The following values are all machine-learning estimates of the named functional's results, rather than calculations or measurements. Some random noise has been added.

For the P-on-O substitution adjacent to interstitial Au in InGaZnO4, the defect-pair binding energy (all species neutral, positive for attraction) at the surrogate HSE06 level of theory is about 0.72 eV.
For a system consisting of Fe occupying one Zr site and H substituting for O side by side in ZrSiO4 (I41/amd) (remark: all defects neutral), the surrogate HSE06 pairwise binding energy is 2.32 eV.
Within surrogate HSE06, the defect-pair binding energy for a pair of adjacent defects in monolayer MoTe2 comprising a single Ti adatom and the Y_Te substitutional defect (remark: all defects neutral) comes to 1.0 eV.
If surrogate HSE06 is used for one Ni atom in an interstitial position and the Cl_C substitutional defect on neighbouring sites in diamond, the resulting neutral-state binding energy is 3.8 eV.
Based on surrogate HSE06, the pair binding strength (energy by which the neutral pair lies below its separate neutral constituents) for a single Bi atom replacing O and interstitial B on neighbouring sites in hafnon, HfSiO4 is estimated at 2.98 eV.
Checked the surrogate HSE06 neutral binding energy (referenced to the two isolated neutral defects, positive if pairing is favoured) for the Si-on-Ga substitution and a single H interstitial side by side in zinc-blende GaAs and got 0.3 eV.
If you need the binding energy for a single Fe interstitial with one Cu atom in an interstitial position as its nearest neighbour in ZnS (remark: all defects neutral), surrogate HSE06 gives 0.15 eV.
This section concerns the nearest-neighbour configuration of substitutional As on the O site and Ca on the Si sublattice in zircon, ZrSiO4 (remark: all defects neutral), whose defect-defect binding energy in surrogate HSE06 is 4.5 eV.
In surrogate HSE06, the association energy (energy released on pairing, with all species neutral) associated with BN (P63/mmc) with Mo on the B sublattice sitting right next to one Mn atom in an interstitial position is 0.9 eV.
Based on surrogate HSE06, the binding energy (drop in energy from two distant neutral defects to one neutral pair) for the Y-on-Zn substitution and the Sb-on-Zn substitution side by side in wurtzite ZnO is estimated at 0.8 eV.
Q: What is the surrogate HSE06 defect binding energy (pair and separate parts all uncharged, positive means bound) for a complex of one Mn atom in an interstitial position and a single Bi atom replacing O at nearest-neighbour separation in θ-Al2O3? A: 3.2 eV.
The surrogate HSE06 defect-defect binding energy for one Cu atom in place of a host B atom with W at a site normally held by B as its nearest neighbour in bulk hexagonal BN (remark: all defects neutral) is 1.10 eV.
Our surrogate HSE06 estimate of the pairwise binding energy for Sc2O3 (Ia-3) containing the H_O substitutional defect and F at an interstitial site as nearest neighbours (remark: all defects neutral) is 2.4 eV.
Checked the surrogate HSE06 association energy (energy released on pairing, with all species neutral) for monolayer WS2 with C substituting for S sitting right next to Sb on the S sublattice and got 1.2 eV.
